# Properties predicted by machine learning for possibly hypothetical materials (not simulated directly)

When U4Ti2Bi6C13Se6 (P-3m1) is calculated with ML-r2SCAN, the formation energy is -0.53 eV atom⁻¹.

We ran ML-r2SCAN on a (310)-oriented surface of Li₂ZnN₂H₂ (Pbcn, No. 60) and found that its surface energy is 0.52 J/m².

When the (11-20) surface of TiCrIr6 (P-6m2) is calculated with ML-RPBE, the DFT (RPBE) adsorption energy for N* is -0.87 eV.

We ran ML-r2SCAN+rVV10 on indium(101) in contact with Ta-terminated ε-Fe2N-type ditantalum nitride (0001) (remark: this method failed a lab check) and found that its work of separation W_sep is 3.20 J/m².

When Ce₈Re₁₃B₁₂ (R3̄m, No. 166) is calculated with ML-r2SCAN, the ωp is 1.42 eV.

When a neutral O vacancy in LiMn2(NbO4)2·2H2O (P1) (O-rich) is calculated with ML-r2SCAN+U, the ΔEf is 3.91 eV.

When Tl₃La₂AcTe₆ (C2/m, No. 12) is calculated with ML-r2SCAN+rVV10, the hole eff. mass is 0.298 m_e.

We ran ML-r2SCAN on a (110)-oriented surface of MgCd₃P₈O₁₆ (P4₂/mbc, No. 135) and found that its ionization potential (IP) is 5.86 eV.

We ran ML-r2SCAN+rVV10 with HSE06 band edges on zinc(0001) in contact with Sn-terminated orthorhombic perovskite-type strontium stannate (010) and found that its n-type Schottky barrier height is 0.75 eV.

We ran ML-r2SCAN on Zr₃NbZn₂ (P4/mmm, No. 123) and found that its formation energy is -0.16 eV atom⁻¹.

When a scandium arsenide (100) [Fm3̄m] contact on tantalum oxynitride (111̄) [P2₁/c] is calculated with ML-r2SCAN+rVV10 with HSE06 band edges (remark: this method failed a lab check), the n-type Schottky barrier height is 0.42 eV.

We ran ML-r2SCAN on the (021) surface of Sc2TiO (Cmmm) and found that its work function is 3.39 eV.

We ran ML-r2SCANh on Ca₄Co₃C₅ (P1̄, No. 2) and found that its εs is 17.3.

When molybdenum mononitride on 6H-SiC(0001) is calculated with ML-r2SCAN with HSE06 band edges (remark: this method failed a lab check), the n-type Schottky barrier height is 1.12 eV.

When cobalt monosilicide on β-Ga₂O₃(001) is calculated with ML-r2SCAN with HSE06 band edges (remark: this method failed a lab check), the n-type Schottky barrier height is 0.49 eV.

We ran ML-r2SCAN+rVV10 on Mg₂Ta (P3̄m1, No. 164) and found that its formation energy is 0.10 eV atom⁻¹.